Machine-learning estimates, not calculations

{"compound": "Pnma Pt2Ge3(100) on P4/mbm YB4(110)", "method": "ML-r2SCAN+rVV10", "work of separation W_sep [J m-2]": 3.07}
{"compound": "Ru(0001)/Nb-ended NbB2(0001) (aluminium diboride structure)", "method": "ML-r2SCAN+rVV10", "remark": "this method has passed no lab check, and failed one on pairs that react", "work of separation W_sep [J m-2]": 6.07}
{"compound": "CuGaS2(110) [I-42d] with a C(111) [Fd-3m] overlayer", "method": "ML-r2SCAN+rVV10", "work of separation W_sep [J m-2]": 1.79}
{"compound": "BiVO4(010) [C2/c] with a CoSi2(110) [Fm-3m] overlayer", "method": "ML-r2SCAN+rVV10", "remark": "this method failed a lab check: work of separation", "work of separation W_sep [J m-2]": 1.22}
{"compound": "Ti3InN(111) [Pm-3m] with a Ni2Si(100) [Pnma] overlayer", "method": "ML-r2SCAN+rVV10", "work of separation W_sep [J m-2]": 4}
{"compound": "Ir(100) [Fm-3m] with a Mo3Ga(100) [Pm-3n] overlayer", "method": "ML-r2SCAN+rVV10", "work of separation W_sep [J m-2]": 5.38}
{"compound": "AlAs(110) [F-43m] with a W2B(001) [I4/mcm] overlayer", "method": "ML-r2SCAN+rVV10", "remark": "this method failed a lab check: work of separation", "work of separation W_sep [J m-2]": 2.87}
{"compound": "Cmcm TiSi2(021) on C2221 Y3TaO7(100)", "method": "ML-r2SCAN+rVV10", "remark": "this method failed a lab check: work of separation", "work of separation W_sep [J m-2]": 1.33}